ML-r2SCAN+rVV10 gives amorphous As24Sb9Te32Se35 (remark: a learned potential made the glass) a formation energy relative to the pure elements of 0.01 eV/atom.

ML-r2SCAN+rVV10 predicts that amorphous Ge25Se35S40 (remark: a learned potential made the glass) has a formation energy relative to the pure elements of -0.17 eV/atom.

ML-r2SCAN+rVV10 predicts that amorphous Zn$_{0.32}$In$_{0.26}$Se$_{0.42}$ (remark: a learned potential made the glass) has a formation energy relative to the pure elements of -0.52 eV/atom.

ML-r2SCAN+rVV10 gives amorphous N-Si-H (36 at.% Si and 25 at.% H, balance N, 2.522 g/cc) (remark: a learned potential made the glass) a formation energy relative to the pure elements of -0.71 eV/atom.

ML-r2SCAN+rVV10 gives amorphous Ge$_{0.58}$Sb$_{0.1}$S$_{0.32}$ (remark: a learned potential made the glass) a formation energy relative to the pure elements of -0.02 eV/atom.

ML-r2SCAN+rVV10 gives amorphous C67Si33 at 2.563 g/cm³ (remark: a learned potential made the glass) a formation energy relative to the pure elements of 0.49 eV/atom.

ML-r2SCAN+rVV10 gives amorphous As$_{0.2}$Te$_{0.67}$Se$_{0.13}$ (remark: a learned potential made the glass) a formation energy relative to the pure elements of 0.11 eV/atom.

ML-r2SCAN gives amorphous Fe83K10Au7 (remark: a learned potential made the glass) a formation energy relative to the pure elements of 0.20 eV/atom.